Predictions of a model fitted to DFT for real and hypothetical materials (not simulated directly):

When monoclinic SrLa4Se5 (#12) is calculated with ML-r2SCAN+rVV10, the ε″ (interband, 1 eV) is 5.7.
When orthorhombic ScTi2NiBa2Pt3 (#38) is calculated with ML-DFT-r2SCAN, the ε″ (interband, 1 eV) is 29.9.